Within ML-r2SCAN, Rb2KScF6 (Fm-3m) (at 300 K) is found to have a monoisotopic lattice thermal conductivity of 0.91 W/m-K. Within ML-r2SCAN, AlGa₃K₄O₈ (Pca2₁) is found to have an average lattice thermal conductivity κL at 300 K without isotope scattering (Boltzmann transport equation, r2SCAN) of 1.12 W/m-K.